# A fitted model's guesses for materials that may not exist (not first-principles results)

According to ML-r2SCAN+rVV10, amorphous As9Sb37Se54 (remark: a learned potential made the glass) has a formation energy E_f of -0.14 eV/atom.
At the ML-r2SCAN level, amorphous Fe70Co21B9 (remark: a learned potential made the glass) shows a formation energy E_f of 0.06 eV/atom.
At the ML-r2SCAN+rVV10 level, amorphous Al0.59La0.22Si0.19O0.638N0.638 (remark: a learned potential made the glass) shows a formation energy E_f of -2.31 eV/atom.
At the ML-r2SCAN+rVV10 level, amorphous 45.7GeO2·19.8Nb2O5·30.9TiO2·3.7Al2O3 (remark: a learned potential made the glass) shows a formation energy E_f of -2.55 eV/atom.